## Mg2BO3F (space group No. 62)
ML-r2SCAN results
vibrational free energy F_vib at T = 200 K: 85.6 meV/atom

## Cs8V8S21O3 (space group P-1)
ML-r²SCAN+rVV10 results
vibrational free energy F_vib at T = 200 K: 14.2 meV/atom